Rough figures, taken from calculations and perturbed at random

approximate HSE06 run on monoclinic ZrO2, nearest-neighbor pair of substitutional Ti on the Zr sublattice and La in place of one Zr atom (remark: the host may rearrange around La_Zr–Ti_Zr(+2); the host may rearrange around La_Zr(+1)) finished: binding energy (attraction positive) for La_Zr(+1) + Ti_Zr(+1) → La_Zr–Ti_Zr(+2) = 0.55 eV
approximate HSE06 run on tungstenite (WS2) in P63/mmc, molybdenum at a tungsten site beside chlorine substituting for sulfur finished: fixed-charge binding energy for Cl_S(0) + Mo_W(0) → Cl_S–Mo_W(0) = 0.45 eV
approximate HSE06 run on bixbyite In2O3, W on In's site next to interstitial H finished: stabilization energy of the pair in W_In(+3) + H_i(+1) → W_In–H_i(+4) = -1.17 eV
approximate HSE06 run on rock-salt MgO, boron substituting for magnesium paired with nitrogen substituting for oxygen (remark: B_Mg–N_O(+4) has rearranged away from the named sites; B_Mg–N_O(+4) may not be converged) finished: pair binding energy (B_Mg(+1) + N_O(+3) → B_Mg–N_O(+4)) = 3.43 eV
approximate HSE06 run on zinc-blende GaP in F-43m, nearest-neighbor pair of a missing P atom and S in place of one P atom (remark: S_P–v_P(-2) can rearrange into a lower defect; S_P–v_P can rearrange into a lower defect; v_P(-3) can rearrange into a lower defect; v_P can rearrange into a lower defect; a lower state of v_P(-3) may be missing) finished: complex binding energy with E_F at the conduction band's bottom = 0.79 eV
approximate HSE06 run on zincite (ZnO), H_i defect in the first coordination shell of F on the O sublattice finished: charge-conserving binding energy for F_O(+1) + H_i(+1) + 2 e⁻ → F_O–H_i(0) = -0.51 eV
approximate HSE06 run on wurtzite AlN, complex of B at an Al site and Li in place of one Al atom (remark: the host may rearrange around B_Al–Li_Al(+1)) finished: binding energy (positive if they attract) (B_Al(+1) + Li_Al(0) → B_Al–Li_Al(+1)) = 0.49 eV
approximate HSE06 run on 4H-SiC, Mg on Si's site next to interstitial F finished: neutral complex dissociation energy = 3.07 eV